Crystal, Space group, System, Functional, Remark, Result
TaMo4O8, F-43m, (100) surface, ML-RPBE, -, E_ads(H) from RPBE -0.11 eV
monoclinic Sc2Ti8GeO21, No. 14, -, ML-B3LYP, -, E_form -3.26 eV atom⁻¹
rhombohedral Sb4Te6As2S3, No. 146, carriers: electrons, "ML-HSE06 with spin-orbit coupling where it matters, over all directions", -, electron effective mass m* 0.245 m0
MgGeO3, Pbca, "Ag on Mg's site, in the growth that favours it most", ML-r2SCAN with HSE06 band edges, further charges may be stable, defect formation energy with EF halfway between the VBM and CBM 1.71 eV
trigonal HfMgTi3Al4O15, No. 165, -, ML-PBEsol, -, ε_inf 4.79
NbCr2P, Cmcm, (001) surface, ML-r2SCAN+rVV10, -, specific surface energy 2.61 J m⁻²
monoclinic Y2NiPdO6, No. 14, -, "ML-r2SCAN+U, with HSE06's ε∞", -, ε(0) 15.8
monolayer Sb2Te3 on Sb(0001), -, -, ML-r2SCAN+rVV10, -, unrelaxed work of separation W_sep 0.32 J m⁻²